Surrogate-model predictions

beta-gallium oxide, S(O)-Mo(Ga) pair | ML-predicted HSE06 hybrid DFT | pair binding energy (positive means attraction) for (Mo(Ga)–S(O))^+1 from Mo(Ga)^+1 + S(O)^0 -0.03 eV
alpha-alumina (R-3c, #167), Co(i)-N(O) pair | ML-predicted HSE06 hybrid DFT | pair binding energy (positive means attraction) for (N(O)–Co(i))^-2 from N(O)^-1 + Co(i)^-1 0.09 eV